# Surrogate-model predictions for known or invented materials (not first-principles results)

Ti10H10N12NiO2 (space group P21/c); ML-r2SCAN+rVV10; formation energy from the elements: -1.36 eV/atom
SrFe3O(NbO4)3 (space group P21/m); ML-r2SCAN+U; predicted band gap: 2.44 eV
Tl3Zn3Hg12AuS17 (space group R-3c); ML-r2SCAN+rVV10; predicted band gap: 1.17 eV
CdMg3S4 (space group P-43m); ML-r²SCAN; predicted band gap: 3.30 eV